Learned estimates of DFT results.

With ML-r2SCAN meta-GGA, we obtain for Sr₂AsNbO₆ (space group I4/m) (at T = 300 K) a median mean free path (MFP) of heat-conducting phonons of 1.49 nm. Calculations on hexagonal PtSn(101̄1) on a tetragonal magnesium fluoride (101) substrate with ML-r2SCAN+rVV10 with HSE06 band edges (remark: this method failed a lab check) yield a p-type barrier height of 6.34 eV. Calculations on WGa₆Sr₄O₁₆ (space group I4̄3m) with ML-r2SCAN shifted to the HSE06 gap yield a V_d of 40.2. Calculations on Te3Se2O11 (space group Cmc21) with ML-r2SCAN meta-GGA yield a maximum thickness-shear electromechanical coupling coefficient k² of 10.5 %.